ML estimates (not calculations).

Calculations on Al₉Pd₂La₃ [Immm] with ML-r2SCAN yield an absorption of a small sphere in water (700 to 1350 nm) of 4.08 μm²/μm³.